formula  symmetry  functional  result
BaIr3Mo2  P6/mmm  ML-r²SCAN  rms band velocity at the Fermi level 4.1 ×10⁵ m/s
ordered TeSeMo0.25W0.75  Pmmm  ML-r²SCAN+rVV10  vibrational free energy F_vib at T = 200 K 9 meV atom⁻¹
K7NaMn4BiAs7S24  R3m  ML-r²SCAN+rVV10  estimated SOC-corrected band gap 1.5 eV
Nd2AlN3 (010) surface  Cmc2_1  ML-r²SCAN  energy of occupied surface states above the valence band maximum 0.20 eV